Estimated by a model fitted to DFT

ML-predicted r2SCAN+rVV10 run on Pm-3m HoHg(110) on P42/mnm GeO2(100) (remark: this method failed a lab check: work of separation) finished: work of separation W_sep = 2.86 J m⁻²
ML-predicted r2SCAN+rVV10 run on rhombohedral trinickel diselenide (10-11)/tetragonal Sr3Ti2O7(001) interface (remark: this method failed a lab check: work of separation) finished: work of separation W_sep = 0.62 J m⁻²
ML-predicted r2SCAN+rVV10 run on L12 NbRh3(100)/NaTl-type LiGa(100) interface finished: work of separation W_sep = 3.5 J m⁻²
ML-predicted r2SCAN+rVV10 run on Pu2C3-type yttrium sesquicarbide (100)/tetragonal Ga2AsP(001) [zincblende (100)] interface (remark: this method failed a lab check: work of separation) finished: work of separation W_sep = 1.94 J m⁻²
ML-predicted r2SCAN+rVV10 run on Pb(001) on LaInO3(001) (orthorhombic perovskite structure) (remark: this method failed a lab check: a work of adhesion's change between two substrates) finished: work of separation W_sep = 0.6 J m⁻²
ML-predicted r2SCAN+rVV10 run on Fd-3m YIr2(100) on Fm-3m YB12(100) finished: work of separation W_sep = 4.4 J m⁻²
ML-predicted r2SCAN+rVV10 run on Fd-3m YPt2(110) on Fm-3m Rb2S(110) (remark: this method failed a lab check: work of separation) finished: work of separation W_sep = 1.09 J m⁻²
ML-predicted r2SCAN+rVV10 run on C2/c BiO2(100) on Fddd RuAl2(111) finished: work of separation W_sep = 4.28 J m⁻²
ML-predicted r2SCAN+rVV10 run on Fm-3m RbF(100) on Pa-3 ZnSe2(100) finished: work of separation W_sep = 0.2 J m⁻²
ML-predicted r2SCAN+rVV10 run on Sr(111) on YF3(001) (β-YF3 structure) (remark: this method failed a lab check: a work of adhesion's change between two substrates) finished: work of separation W_sep = 0.89 J m⁻²
ML-predicted r2SCAN+rVV10 run on cubic LaMg(110)/orthorhombic iron diselenide (101) interface (remark: this method failed a lab check: work of separation) finished: work of separation W_sep = 2.27 J m⁻²
ML-predicted r2SCAN+rVV10 run on Cmcm LaRh(010) on R-3m RbHoSe2(11-20) (remark: this method failed a lab check: work of separation) finished: work of separation W_sep = 1.01 J m⁻²